Machine-learning estimates, not calculations

| crystal | method | remark | work of separation [J/m²] |
|---|---|---|---|
| AlAs(110)/Cu2GeSe3(010) | estimated r2SCAN+rVV10 | - | 1.6 |
| Dy(10-11)/PrMg2(100) | estimated r2SCAN+rVV10 | - | 2.1 |
| TaSb2(001)/AlN(11-20) | estimated r2SCAN+rVV10 | this method failed a lab check: work of separation | 1.9 |
| film of Rh(001) on C(110) (diamond structure) | estimated r2SCAN+rVV10 | this method failed its lab check | 5.2 |
| Pd(001) on SiC(110) (zinc blende structure) | estimated r2SCAN+rVV10 | this method failed its lab check | 3.6 |
| P4/mmm NbRu(101) on R-3m CdCl2(0001) | estimated r2SCAN+rVV10 | this method failed a lab check: work of separation | 1 |
| Co(0001) on Li2O(110) (antifluorite structure) | estimated r2SCAN+rVV10 | this method failed a lab check: a work of adhesion's change between two substrates | 1.3 |
| YB12(110)/Bi2O3(010) | estimated r2SCAN+rVV10 | this method failed a lab check: work of separation | 1.3 |